Estimates, from a fitted model

ML-estimated C12 [GPa]:
Ca0.07Zn0.93H2O2 (space group P-3m1) 45.7